Task: estimate the ML-r2SCAN+rVV10 result for the (100) facet of potassium plutonium chloride (K2PuCl5) (No. 62) (from the bulk band edges).
Answer: ionisation energy 4.65 eV

Q: What does ML-r2SCAN meta-GGA give for promethium lutetium zirconium fluoride (PmLuZr6F30) (No. 115) (remark: without LO-TO splitting)?
A: The highest optical phonon frequency at Γ is 638 cm⁻¹.

Q: What does ML-r2SCAN+D3 give for a-Ga-Te-Se-Si-Ge (33 at.% Te, 19 at.% Se, 9 at.% Si and 2 at.% Ge, balance Ga) (remark: a learned potential made the glass)?
A: The formation energy is -0.34 eV per atom.

Q: What does ML-r2SCAN meta-GGA give for S dissolved in Al at 450 K?
A: The Gibbs free energy of grain boundary segregation is -1.09 eV.

Task: estimate the ML-r2SCAN meta-GGA result for BaPtWO6 (P312) (at 300 K).
Answer: isotopically pure lattice thermal conductivity 3.8 W/m·K

Task: estimate the ML-r2SCAN meta-GGA result for barium hafnium oxide (Ba2HfO5) (No. 62) (calculated at 300 K).
Answer: isotopically pure lattice thermal conductivity 1.77 W/m·K

Task: estimate the ML-r2SCAN+rVV10 with HSE06 band edges result for Ba(110) on HfGeO4(001) (scheelite structure).
Answer: electron injection barrier 1.33 eV

Task: estimate the ML-r2SCAN meta-GGA result for Li6GeAs (No. 123).
Answer: bulk modulus K 35.6 GPa

Task: estimate the ML-r2SCAN meta-GGA result for yttrium iron rhodium silicide (Y3Fe4Rh2Si6) (No. 139).
Answer: bulk modulus K 131 GPa

Q: What does ML-r2SCAN meta-GGA give for Ge4VW3 (No. 47)?
A: The formation energy is 0.11 eV per atom.

Task: estimate the ML-HSE06 + spin-orbit coupling result for the ZnCdSe (Zn fraction 0.1875)/Cd0.3125Mg0.6875Se0.5Te0.5 heterojunction, pseudomorphic on CdTe(001) (remark: this method failed a lab check).
Answer: barrier height for holes going from Zn0.1875Cd0.8125Se to Cd0.3125Mg0.6875Se0.5Te0.5 0.14 eV

Q: What does an ML model of the study of adsorption in HSE06+D4 (starting from r2SCAN's structures) give for the (001) facet of iron nickel boride (Fe3Ni3B2) (No. 4)?
A: The E_ads(N) from HSE06+D4 is -0.93 eV.